Surrogate-model predictions

Compound	Functional	Remark	W$_{sep}$ [J m⁻²]
Fm-3m LaTe(100) on Fm-3m BaSe(100)	estimated r²SCAN+rVV10	this method failed a lab check: work of separation	1.01
antiperovskite Ti$_{3}$AlN(100)/tetragonal BaTiO$_{3}$(100) interface	estimated r²SCAN+rVV10	this method failed a lab check: work of separation	3.78
hexagonal NdGa$_{2}$(0001)/tetragonal TiSb$_{2}$(112) interface	estimated r²SCAN+rVV10	-	2.32
P6/mmm AlB2(0001) on C2/m Ni3Sn4(100)	estimated r²SCAN+rVV10	-	2.92
hexagonal WB$_{2}$(0001)/cubic Sr$_{3}$SnO(100) interface	estimated r²SCAN+rVV10	-	2.21
C15 ScNi$_{2}$(100)/hexagonal TiB$_{2}$(0001) interface	estimated r²SCAN+rVV10	-	4.85
C2221 Y3TaO7(100) on Fd-3m Ca2Nb2O7(110)	estimated r²SCAN+rVV10	-	2.47
cubic NiAl(110)/cubic Tm$_{2}$O$_{3}$(110) interface	estimated r²SCAN+rVV10	this method failed a lab check: work of separation	1.73
I4/mmm TiAl3(112) on Pnma CsPbBr3(010)	estimated r²SCAN+rVV10	this method failed a lab check: work of separation	0.79
orthorhombic GeSe(100)/β-BaCu$_{4}$S$_{3}$(011) interface	estimated r²SCAN+rVV10	-	0.58
cubic LaZn(100)/orthorhombic CsPbBr$_{3}$(010) interface	estimated r²SCAN+rVV10	this method failed a lab check: work of separation	1.47
pyrite-type RuTe$_{2}$(110)/cubic CdTe(110) interface	estimated r²SCAN+rVV10	-	0.8
Fm-3m Cu(100) on I4/mcm Ta2Ni(101)	estimated r²SCAN+rVV10	-	4.3
I4/mmm In(101) on Cccm SrGa2Te4(110)	estimated r²SCAN+rVV10	this method failed a lab check: work of separation	0.8
hexagonal TaSi$_{2}$(0001)/trigonal Li$_{2}$CeP$_{2}$(0001) interface	estimated r²SCAN+rVV10	this method failed a lab check: work of separation	1.24
orthorhombic BaPd(111)/cubic CoSi$_{2}$(111) interface	estimated r²SCAN+rVV10	-	1.92